Estimates, from a fitted model

# ML-estimated energy gap [eV]; ML-estimated bulk modulus [GPa]; ML-estimated Youngs modulus [gigapascals]
Zn<sub>2</sub>AsCN<sub>4</sub>H = 3.65 63 70
YBa<sub>4</sub>AsO<sub>8</sub> = 4.29 90 109
Cd0.9Co0.1O2 [P-3m1] = 2.64 110 85
Zn0.8Cr0.2Te = 1.47 42 51
Pr<sub>2</sub>BaSe<sub>4</sub> = 2.13 55 71
Rb2ZnGe3Te8 = 1.08 17 24.1
Ca<sub>0.04</sub>Zn<sub>1.96</sub>CoTeO<sub>6</sub> [C2/c, monoclinic] = 2.65 150 155
BiV<sub>2</sub>HoO<sub>8</sub> [I4<sub>1</sub>/amd, tetragonal] = 2.69 120 113
YCsS<sub>2</sub> = 3.89 46 69
Ba12Er14O33 = 5.03 110 141
ZrLa<sub>2</sub>Se<sub>5</sub> = 1.08 69 87
NdNaO<sub>2</sub> [I4<sub>1</sub>/amd, tetragonal] = 5.09 90 125
PtCu<sub>2</sub>Y<sub>2</sub>Sr<sub>3</sub>O<sub>10</sub> = 1.95 120 148
CdHoCsSe<sub>3</sub> = 2.53 25 38.3
La<sub>2</sub>Te<sub>4</sub>MoS<sub>14</sub> = 1.64 27 37.3
spinel trititanium tetranitride = 0.82 240 364